Q: What does ML-r2SCAN with HSE06 band edges give for O-site F in strontium orthogermanate in Fddd (growth conditions most conducive to defect formation) (remark: further charges may be stable)?
A: The formation energy with Fermi level at valence band top (charge +1) is -1.9 eV.

Q: What does ML-r2SCAN with HSE06 band edges give for Ir-site Pm in Ga3IrO6 in R-3 (growth conditions most conducive to defect formation) (remark: further charges may be stable)?
A: The formation energy with Fermi level at valence band top (charge +1) is 1.6 eV.

Task: estimate the ML-r2SCAN with HSE06 band edges result for Sc-site Nd in SrSc4O7 in C2/c (growth conditions most conducive to defect formation) (remark: further charges may be stable).
Answer: formation energy with Fermi level at valence band top (charge +1) 0.1 eV

Task: estimate the ML-r2SCAN with HSE06 band edges result for S-site O in Ta2Ni3S8 in Pbam (growth conditions most conducive to defect formation) (remark: further charges may be stable).
Answer: formation energy with Fermi level at valence band top (charge +1) 0.9 eV

Q: What does ML-r2SCAN with HSE06 band edges give for a Hf antisite on the Ca site in CaHfTe3 in Pnma (growth conditions most conducive to defect formation) (remark: further charges may be stable)?
A: The formation energy with Fermi level at valence band top (charge +1) is 0.2 eV.

Q: What does ML-r2SCAN with HSE06 band edges give for Zn-site Al in CaZnO2 in Pna2_1 (growth conditions most conducive to defect formation) (remark: further charges may be stable)?
A: The formation energy with Fermi level at valence band top (charge +1) is -2.8 eV.

Task: estimate the ML-r2SCAN with HSE06 band edges result for a H interstitial in zinc(II) oxide in P6_3mc (growth conditions most conducive to defect formation) (remark: further charges may be stable).
Answer: formation energy with Fermi level at valence band top (charge +1) -0.7 eV

Q: What does ML-r2SCAN+rVV10 with HSE06 band edges give for Li on Cd's site in Cu2CdGeTe3Se in Cm (in the growth that favours it most) (remark: further charges may be stable)?
A: The formation energy with Fermi level at valence band top (charge +1) is 1.3 eV.